Estimates, from a fitted model

Table. ML-estimated electron affinity χ [electron volts].
RbHgHf3S3N3 3.03
Ho6HfSe2S9 4.14
CH5N2SnCl3 3.41
Ge0.7Pb0.3O2 6.51
Sr0.2Ba0.8Te 2.38
Tl2Mo3Se9 4.35
CdI15 4.48
cubic SnCl [Fm-3m] 3.83
BaMg11As3N5 1.60
hexagonal Ru0.4Ir0.6I3 [P63/mcm] 4.59
IBr3 4.63
KS2 2.36
Se0.5O0.5 4.14
Ni0.2Ti0.82S2 5.39
Al0.75In0.25CuTe2 3.54
RbCdC3O3N3 1.68